| Crystal | Space group | Method | R2SCAN gap without the coupling [eV] |
|---|---|---|---|
| monoclinic C4H11NO3S | P2_1/c | ML-r2SCAN | 6.4 |
| Li2SrCeSe4 | P2/m | ML-r2SCAN | 0.8 |